Estimated by a model fitted to DFT

ML-predicted HSE06 run on C (Fd-3m), In on C's site next to interstitial Cu finished: binding energy (positive if they attract) (Fermi level at the valence band's top) = 0.69 eV
surrogate HSE06 run on InGaZnO4 (P2/m), Ta_{In}–Ba_{Zn} pair, chemically ordered alloy finished: binding energy (positive if they attract) (between neutral defects) = 0.2 eV
estimated HSE06 run on monoclinic ZrO2 (P2_1/c), Hf_{Zr}–Ag_{Zr} pair finished: binding energy (positive if they attract) (between neutral defects) = 0.02 eV
ML-estimated HSE06 run on wurtzite GaN, Cd_{Ga}–Ag_{Ga} pair finished: binding energy (positive if they attract) (Ag_Ga(-1) + Cd_Ga(-1) → Ag_Ga–Cd_Ga(-2)) = -0.23 eV
ML-HSE06 run on romarchite (SnO), F_{i}–Cl_{O} pair finished: binding energy (positive if they attract) (between neutral defects) = 1 eV
surrogate HSE06 run on wurtzite AlN (P63mc), Be on Al's site next to Fe on Al's site finished: binding energy (positive if they attract) (Fermi level at the valence band's top) = 0.14 eV
ML-HSE06 run on zinc-blende ZnS (F-43m), complex of B at the Zn position and an interstitial Cu atom finished: binding energy (positive if they attract) (B_Zn(+1) + Cu_i(-1) → B_Zn–Cu_i(0)) = 1.53 eV
ML-predicted HSE06 run on Si-I, Cl_{i}–Ag_{Si} pair finished: binding energy (positive if they attract) (Ag_Si(0) + Cl_i(+1) → Ag_Si–Cl_i(+1)) = 0.87 eV
surrogate HSE06 run on alpha-quartz SiO2, Mg_{Si}–Ba_{Si} pair finished: binding energy (positive if they attract) (between neutral defects) = 4.37 eV
surrogate HSE06 run on beta-Si3N4 (P63/m), B on Si's site next to Li on Si's site finished: binding energy (positive if they attract) (B_Si(0) + Li_Si(+1) → B_Si–Li_Si(+1)) = 1.2 eV
surrogate HSE06 run on wurtzite ZnO (P6_3mc), Cr_{i}–Ga_{Zn} pair finished: binding energy (positive if they attract) (Ga_Zn(+1) + Cr_i(0) → Ga_Zn–Cr_i(+1)) = 0.05 eV
estimated HSE06 run on HfZrO4 (Pc), Ge on Zr's site next to interstitial Fe, an ordered alloy finished: binding energy (positive if they attract) (Ge_Zr(0) + Fe_i(+2) → Ge_Zr–Fe_i(+2)) = 0.73 eV
estimated HSE06 run on monoclinic Ga2O3, Ni_{i}–Li_{i} pair finished: binding energy (positive if they attract) (Li_i(+1) + Ni_i(0) → Li_i–Ni_i(+1)) = 0.19 eV
ML-estimated HSE06 run on alpha-Al2O3 (R-3c), Li_{i}–Y_{Al} pair finished: binding energy (positive if they attract) (Y_Al(0) + Li_i(+1) → Y_Al–Li_i(+1)) = 0.13 eV
estimated HSE06 run on Cu2O (Pn-3m), O_{i}–F_{O} pair finished: binding energy (positive if they attract) (F_O(0) + O_i(0) → F_O–O_i(0)) = 1.02 eV
estimated HSE06 run on monoclinic HfO2, Fe_{Hf}–C_{O} pair finished: binding energy (positive if they attract) (Fermi level at mid-gap) = 2.84 eV
ML-estimated HSE06 run on HfSiO4 (I4_1/amd), H_{i}–La_{Hf} pair finished: binding energy (positive if they attract) (La_Hf(+1) + H_i(+1) → La_Hf–H_i(+2)) = -0.11 eV
ML-estimated HSE06 run on ZrSiO4 (I4_1/amd), Mo_{Zr}–Ga_{Si} pair finished: binding energy (positive if they attract) (Ga_Si(-1) + Mo_Zr(0) → Ga_Si–Mo_Zr(-1)) = 0.14 eV
surrogate HSE06 run on h-BN (P6_3/mmc), F_{N}–As_{N} pair finished: binding energy (positive if they attract) (Fermi level at mid-gap) = 0.99 eV
estimated HSE06 run on tetragonal SrTiO3 (I4/mcm), In_{Ti}–Ca_{Ti} pair finished: binding energy (positive if they attract) (Ca_Ti(0) + In_Ti(-1) → Ca_Ti–In_Ti(-1)) = 0.04 eV
ML-HSE06 run on rhombohedral LaAlO3 (R-3c), As on La's site next to Nb on Al's site finished: binding energy (positive if they attract) (As_La(-4) + Nb_Al(0) → As_La–Nb_Al(-4)) = 1.21 eV
ML-predicted HSE06 run on 4H-SiC, V_{Si}–Sb_{Si} pair finished: binding energy (positive if they attract) (Sb_Si(+1) + v_Si(-4) → Sb_Si–v_Si(-3)) = 2.01 eV
ML-HSE06 run on MgO (Fm-3m), As on O's site next to Na on Mg's site finished: binding energy (positive if they attract) (between neutral defects) = 2.6 eV
estimated HSE06 run on rutile GeO2 (P42/mnm), As on Ge's site next to interstitial Cu finished: binding energy (positive if they attract) (between neutral defects) = 1.46 eV
ML-HSE06 run on zinc-blende GaAs (F-43m), Cl_{i}–S_{As} pair finished: binding energy (positive if they attract) (between neutral defects) = 1.39 eV
surrogate HSE06 run on 2H-WSe2 (P6_3/mmc), Cu_{i}–Mo_{W} pair finished: binding energy (positive if they attract) (Mo_W(0) + Cu_i(0) → Mo_W–Cu_i(0)) = -0.08 eV
ML-estimated HSE06 run on rutile SnO2, Mn_{i}–Y_{Sn} pair finished: binding energy (positive if they attract) (between neutral defects) = 2.85 eV
ML-predicted HSE06 run on diamond-cubic Ge (Fd-3m), W_{Ge}–S_{Ge} pair finished: binding energy (positive if they attract) (Fermi level at the valence band's top) = 0.69 eV
ML-estimated HSE06 run on sinoite (Si2N2O), Sn_{Si}–P_{Si} pair finished: binding energy (positive if they attract) (P_Si(-1) + Sn_Si(-2) → P_Si–Sn_Si(-3)) = -0.23 eV
ML-estimated HSE06 run on zinc-blende AlAs, Te_{As}–Li_{Al} pair finished: binding energy (positive if they attract) (between neutral defects) = 2.61 eV
ML-estimated HSE06 run on zinc-blende GaSb, Li_{i}–Ag_{Ga} pair finished: binding energy (positive if they attract) (Fermi level at the valence band's top) = 0.35 eV
surrogate HSE06 run on bixbyite In2O3 (Ia-3), Ti on In's site next to interstitial Fe finished: binding energy (positive if they attract) (Ti_In(+1) + Fe_i(+1) → Ti_In–Fe_i(+2)) = -0.27 eV